ML-r2SCAN+rVV10 with HSE06 band edges predicts that hexagonal CdSe (10-10) deposited on CdGeAs2 (101) has a valence offset (film less substrate) of -0.89 eV.
ML-r²SCAN predicts that Sr4P6N12O in #217 has a static dielectric constant of 11.0.
ML-r2SCAN+D3 gives amorphous germanium-tellurium-selenium (6 at.% Ge, 69 at.% Te and 25 at.% Se) (remark: a learned potential made the glass) a formation energy of 0.07 eV/atom.
ML-r2SCAN with HSE06's shift predicts that amorphous gallium-silicon-boron-selenium (11 at.% Ga, 10 at.% Si, 7 at.% B and 72 at.% Se) (remark: a learned potential made the glass; this method failed a lab check) has an estimated Tauc gap of 1.71 eV.
ML-r2SCAN+rVV10 gives amorphous germanium-silicon-tellurium (27 at.% Ge, 25 at.% Si and 48 at.% Te) (remark: a learned potential made the glass) a Young's modulus of 29.5 GPa.
ML-r2SCAN+rVV10 gives PdSb2 (110) on CuBS2 (101) (remark: this method failed a lab check) a work of separation of 1.09 J/m².
ML-r2SCAN with HSE06 band edges predicts that Al(B) in γ-orthorhombic boron (at the chemical potential limit most favorable to the defect) (remark: further charges may be stable) has a formation energy with Fermi level in mid gap of 1.95 eV.
ML-r2SCAN on a learned potential's paths predicts that Ba migration by the vacancy mechanism in Ba2NbAlS3O3 in R-3 (charge: 2, path: the easiest) has a migration barrier of 1.87 eV.
ML-r²SCAN gives Cs2Rb3IO6 in #12 a shear modulus of 17.6 GPa.
ML-r2SCAN+rVV10 gives a-Al17.9Hf14.3Y7.6O47N13.2 (remark: a learned potential made the glass) a Young's modulus of 146 GPa.
ML-r2SCAN+rVV10 gives cubic PbTiO3 (100) on SnO (001) (remark: this method failed a lab check) a work of separation of 0.57 J/m².
ML-r2SCAN+rVV10 gives Rh3IrS8 in C2/m a plasma frequency of 3.43 eV.
ML-HSE06 gives InTi8Nb8Sb7O48 in #1 an estimated band gap of 3.35 eV.
ML-r2SCANh predicts that Mg2ZnIn3Si3N9 in #20 has a formation energy of -0.79 eV per atom.
ML-r2SCAN+rVV10 with HSE06 band edges predicts that Pmmn Cu3Sn(021) on R-3 In6WO12(12-3-1) (remark: this method failed a lab check) has an electron barrier of 0.34 eV.
ML-r2SCAN with HSE06 band edges predicts that Te(O) in molybdenum(VI) oxide in #33 (at the chemical potential limit most favorable to the defect) (remark: further charges may be stable) has a formation energy with Fermi level in mid gap of 0.74 eV.